Provenance: each value below was estimated by a machine-learned model emulating the named method, and none was calculated or measured. Some random noise has been added.

Checked the ML-predicted r2SCAN dopant segregation energy (positive if the dopant prefers the semiconductor interior to every interface site) for an extra O atom between lattice sites in the interfacial region of VRh₃/Si (111) (remark: an idealized interface) and got -0.6 eV.
The ML-predicted r2SCAN functional places the energy of segregation (dopant at the optimal interface site minus dopant in the semiconductor) for Co on Si (100) with the Ti_i defect at the interface (remark: an idealized interface) at -1.44 eV.
For the Se_Si substitutional defect at the interface that Si (111) forms with HfGe (remark: an idealized interface), the minimum segregation energy (interface minus semiconductor interior, at the most favourable site) at the ML-predicted r2SCAN level of theory is -2.23 eV.
The predicted segregation energy per atom (most stable interface position minus a position inside the semiconductor) for interstitial Li sitting between the Pd₂Ge film and the Ge (111) surface (remark: an idealized interface), using ML-predicted r2SCAN, is -1.1 eV.
ML-predicted r2SCAN segregation energy (dopant energy at the best interface site minus that inside the semiconductor) for Se on a host lattice site in the interfacial region of GdSi/SiGe (110) (remark: an idealized interface): -4.3 eV.
Method: ML-predicted r2SCAN; property: segregation energy; structure: one Mn atom in an interstitial position at the interface between Pt and Ge (100) (remark: an idealized interface); value: about -1.75 eV.
